Estimated by a model fitted to DFT

compound	method	remark	work of separation [J/m2]
orthorhombic FeSe2(101)/rhombohedral LaCuO2(01-12) interface	ML-predicted r2SCAN+rVV10	-	0.58
hexagonal CdS(10-10)/tetragonal AgAuF4(112) interface	ML-predicted r2SCAN+rVV10	-	0.9
I4/mmm TiGa3(001) on Pbca ZnAs(100)	ML-predicted r2SCAN+rVV10	this method failed a lab check: work of separation	1.62
trigonal Sc2C(0001)/orthorhombic Ge2ON2(110) interface	ML-predicted r2SCAN+rVV10	this method failed a lab check: work of separation	3.48
Al(111)/WSi-terminated W5Si3(110) stack	ML-predicted r2SCAN+rVV10	this method has passed no lab check, and failed one on pairs that react	3.6
rutile-type RuO2(100)/cubic CaO(100) interface	ML-predicted r2SCAN+rVV10	this method failed a lab check: work of separation	0.65
ζ-Fe2N-type W2C(111)/hexagonal YB2(10-11) interface	ML-predicted r2SCAN+rVV10	-	3.68
cubic BaSnO3(110)/trigonal SrMg2Sb2(0001) interface	ML-predicted r2SCAN+rVV10	-	1.17